In place of calculations or measurements, all entries below give a machine-learned model's estimate of what the named method would yield. Some random noise has been added.

If you need the bulk-to-interface segregation energy for an extra Zr atom between lattice sites at the plane of contact between IrSi and Si(110) (remark: an idealized interface), ML-r2SCAN gives about -2.1 eV.
For an interface between Au2Ga and Ge(001) containing one Ru atom in an interstitial position (remark: an idealized interface), the best-site segregation energy (interface minus semiconductor interior) expected from ML-r2SCAN is -2.54 eV.
The ML-r2SCAN prediction for the bulk-to-interface transfer energy (dopant energy at the best interface site minus that in the semiconductor) of an extra Ti atom between lattice sites where amorphous Al0.8Y0.2O1.5 meets Ge(001) (remark: an idealized interface; a learned potential made the glass) is -3.4 eV.
Note on one In atom in place of a host Si atom at the interface of Si(110) with an overlayer of SrGe (remark: an idealized interface): segregation energy (minimum dopant energy over interface sites minus its energy within the semiconductor) with ML-r2SCAN is -1.1 eV.
Question: For H at an interstitial site in the interfacial region of Mo3Si/Ge(110) (remark: an idealized interface), what is the segregation energy (energy change on moving the dopant from inside the semiconductor to its most stable interface site) in ML-r2SCAN? Answer: -1.0 eV.
Density functional theory with ML-r2SCAN puts the dopant segregation energy (best interface site relative to the semiconductor interior, negative if the interface is preferred) for Ga on a host lattice site at the plane of contact between Sc and Si(001) (remark: an idealized interface) at -1.42 eV.
When interstitial Mn at the interface of Si(110) with an overlayer of TaV2 (relaxed from COD 1527465) (remark: an idealized interface) is treated with ML-r2SCAN, the interfacial segregation energy (energy at the preferred interface site, taking the semiconductor interior as zero) is -3.85 eV.
Estimated dopant segregation energy (positive if the dopant prefers the semiconductor interior to every interface site) for the Be_Si substitutional defect placed at the amorphous HfO2-on-Si(001) interface (remark: an idealized interface; a learned potential made the glass) (ML-r2SCAN): about -0.47 eV.
